Note: every value here is a machine-learned estimate of the named method's result; none was calculated or measured. Some random noise has been added.

The separation energy per unit area (after relaxation, impurity kept on the side that minimizes the energy) that ML-predicted r2SCAN assigns to cadmium (0001) bonded to β-gallia-type alumina (100) with 0.85 ML of C in between (remark: not checked against measurements) is 0.12 J m⁻².
The ML-predicted r2SCAN result for the relaxed work of separation (impurity left on the energetically preferred surface) of an interface holding C impurities at 1.0e15 cm⁻² between antimony (0001) and Mo-terminated strontium molybdate(IV) (001) (remark: not checked against measurements) is 1.00 J m⁻².
Note on a pair made of a Ru-on-Sc substitution and a Zn interstitial in cubic Sc<sub>2</sub>O<sub>3</sub> (Ia-3): complex binding energy (neutral defects, isolated defects minus complex) with ML-predicted HSE06 is 1.3 eV.
The entry for one B atom in place of a host W atom and an added Nb atom on top of the layer side by side in ML tungsten diselenide records the ML-predicted HSE06 pair binding energy (energy of the isolated neutral defects minus that of the neutral pair) as about 5.0 eV.
In this work, the binding energy of the complex (neutral defects, energy released on pairing) for C on Si's site next to Te on O's site in α-quartz SiO2 (P3221) at the ML-predicted HSE06 level is 2.08 eV.
For the gallium (010)/nickel disilicide (110) junction incorporating 7.8 Si atoms per square nanometre (remark: this method has passed no lab check, and failed one on pairs that react), the relaxed work of separation (cost per unit area of detaching the film, with the impurity on the more favourable face) at the ML-predicted r2SCAN+rVV10 level of theory is about 1.9 J m⁻².
We consider Zn on Mo's site next to Zn on Mo's site in 2H-MoS2 (P63/mmc), for which the ML-predicted HSE06 complex binding energy (positive = bound) for neutral defects is about 0.6 eV.
Using ML-predicted r2SCAN, we find that the solute segregation energy (energy with the dopant at its preferred interface site less that with it in the semiconductor) for the Sb_Si substitutional defect at the interface that SiGe (110) forms with vanadium digermanide (remark: an idealized interface) is about -1.1 eV.
The pair binding energy (energy of the isolated neutral defects minus that of the neutral pair) for W occupying one Te site paired with a vacancy left by a missing Te atom at nearest-neighbour distance in ML molybdenum ditelluride, according to ML-predicted HSE06, is 0.66 eV.
[ML-predicted r2SCAN] The segregation energy (dopant energy at the best interface site minus that inside the semiconductor) for the antimony/silicon (100) interface with Al on a host lattice site (remark: an idealized interface) is -0.86 eV.
In ML-predicted r2SCAN, the bulk-to-interface segregation energy associated with substitutional Bi located at the germanium (100)/a-Al2Si2O7 boundary (remark: an idealized interface; a learned potential made the glass) is -1.20 eV.
Going by ML-predicted HSE06, the binding energy of the complex (positive if bound) for neutral pair from neutral constituents for a selenium–hafnium defect pair (SeO–HfCe) in ceria (CeO2) should be 0.67 eV.
For the relaxed work of separation of the copper (111)/Nb-terminated niobium diboride (0001) stack with Zr at 13.4 atoms per nm² between the layers (remark: not checked against measurements), ML-predicted r2SCAN yields 2.6 J m⁻².
When the complex formed by a vanadium interstitial and a platinum interstitial in InGaZnO₄ (P2/m, atomically ordered alloy) is treated with ML-predicted HSE06, the binding energy (neutral defects, isolated defects minus complex) is 1.0 eV.
Going by ML-predicted HSE06, the binding energy (positive if they attract) (between neutral defects) for the manganese-cobalt pair (Mnᵢ–Coᵢ) in 2H-tungsten(IV) selenide should be 0.84 eV.
[ML-predicted r2SCAN+rVV10] The relaxed separation energy per unit area for the chromium (110)-on-vanadium carbide (001) interface carrying C at 11.7 atoms per nm² (remark: this method has passed no lab check, and failed one on pairs that react) is 1.9 J m⁻².
